Rough figures, taken from calculations and perturbed at random.

Approximate HSE06 | the Be<sub>Ga</sub>-S<sub>N</sub> associate in wurtzite gallium nitride (P6<sub>3</sub>mc, hexagonal) | binding energy E<sub>b</sub> (neutral pair from neutral constituents, positive means attraction) | 4.01 eV
Evaluating the binding energy E<sub>b</sub> (neutral pair from neutral constituents, positive means attraction) for C on Si's site next to a vacancy of O in α-quartz SiO2 (P3221) (remark: C_Si–v_O(0) may not be converged; C_Si–v_O(0) has rearranged away from the named sites) with approximate HSE06 gives about 0.52 eV.
The approximate HSE06 number for the binding energy E<sub>b</sub> (neutral pair from neutral constituents, positive means attraction) of Hf on Zr's site next to interstitial O in monoclinic ZrO2 (P21/c) is -0.08 eV.
In the approximate HSE06 description of the N<sub>O</sub>-Zr<sub>In</sub> associate in bixbyite indium oxide (Ia-3, cubic), the binding energy E<sub>b</sub> (neutral pair from neutral constituents, positive means attraction) is about 0.71 eV.
For the binding energy E<sub>b</sub> (neutral pair from neutral constituents, positive means attraction) of the As<sub>N</sub>-Be<sub>Ga</sub> associate in wurtzite gallium nitride (remark: As_N–Be_Ga can rearrange into a lower defect), approximate HSE06 yields about 1.5 eV.
With approximate HSE06, the binding energy E<sub>b</sub> (neutral pair from neutral constituents, positive means attraction) for the In<sub>Hf</sub>-Nb<sub>Hf</sub> associate in baddeleyite-type hafnium oxide is 3.48 eV.
